Neural-network predictions for materials that may not exist:

Calculations on SrAcSiBO6 (space group P-1) with ML-HSE06, on the structure from r2SCAN yield an electronic permittivity in HSE06 of 3.2. Calculations on YSc2Mg2 (space group Cmcm) with ML-r²SCAN yield a shear modulus of 25 GPa. Calculations on Ba(OH)F (space group P21/c) (at 300 K) with ML-r2SCAN+rVV10 yield an isotopically pure lattice thermal conductivity of 1.9 W/(m K). Calculations on As8PH38C8NO16 (space group C2) with ML-r2SCAN+rVV10 yield a bulk modulus of 15 GPa. With ML-r²SCAN, we obtain for amorphous SiO2/HfO2 with an oxide layer of Ra, at 3.6×10¹⁴ cations/cm² (remark: a learned potential made the glass; this method failed a lab check; the HfO2 is largely crystalline) a threshold shift of -1.12 V. Calculations on Cu3BiS4 (space group P-43m) with ML-HSE06 yield a formation energy of -0.2 eV per atom. With ML-r2SCAN+rVV10, we obtain for a two-layer ReBr2 slab (remark: this method failed a lab check) a work of separation of 0.24 J/m². With ML-HSE06, we obtain for sodium tetrachlorocobaltate(II) (space group P2/m) an electronic permittivity of 2.7. Calculations on neutral v_Ba in pabstite (BaSnSi3O9) (Ba-rich) with ML-r²SCAN yield a formation energy of 11.8 eV. With ML-HSE06, we obtain for TaMnO4 (space group P21/c) an electronic permittivity of 5.4. Calculations on AlAs0.625Sb0.375/Zn0.9375Mg0.0625S0.3125Se0.6875 on ZnSe(110) with ML-HSE06+SOC (remark: this method failed a lab check) yield an electron barrier from the first layer into the second of 0.1 eV. With ML-r2SCAN+rVV10, we obtain for Ba4ZrHf4O14·5H2O (space group P1) a formation energy of -2.6 eV per atom. Calculations on Sr2LaNbO6 (space group C2/m) with ML-r²SCAN yield a static dielectric constant of 37. With ML-HSE06+SOC, we obtain for the Ga0.5Al0.5Sb/AlSb0.4375As0.5625 heterojunction grown on InP(001) (remark: this method failed a lab check) an electron barrier from the first layer into the second of -0.1 eV. Calculations on the (001) surface of LaMg2InGa (space group I4mm) with ML-RPBE yield an adsorption energy of O by RPBE of -1.8 eV. Calculations on a-SiO2/(Dy,Ge)Ox/a-HfO2 (Dy:Ge = 75:25 in the interlayer) with ML-r²SCAN (remark: a learned potential made the glass; this method failed a lab check; the HfO2 is largely crystalline) yield a threshold shift of -0.31 V. Calculations on amorphous Cr73B18Si9 at 2.040 g/cm³ with ML-r2SCAN+rVV10 (remark: a learned potential made the glass) yield a Young's modulus of 175 GPa. Calculations on Y2PdIn (space group P3m1) with ML-r²SCAN yield an estimated band gap of 0.0 eV. With ML-r2SCAN+rVV10 with HSE06 band edges, we obtain for I4/m Nb5Te4(100) on P63/m Si3N4(10-10) (remark: this method failed a lab check) an electron barrier of 3.6 eV. With ML-r2SCAN+rVV10, we obtain for 33.9Y2O3·23.6Nb2O5·22HfO2·20.5GeO2 glass (remark: a learned potential made the glass) a formation energy of -3.3 eV/atom. With ML-r2SCAN+rVV10, we obtain for Ag2MnTe2O6 (space group C2/c) (at 300 K) an isotopically pure lattice thermal conductivity of 1.5 W/(m K). Calculations on Li5MgSbTe2 (space group P21) with ML-HSE06+D3 yield a formation energy of -1.0 eV per atom. With ML-r2SCAN, quasi-harmonic to first order, we obtain for FeScIn2 (space group Fm-3m) a mean linear thermal expansion at 300 K by r2SCAN of 17 10⁻⁶/K. With ML-PBEsol, we obtain for LaCo2Bi2 (space group I4/mmm) a phonon-limited resistivity at 300 K of 58 μΩ cm.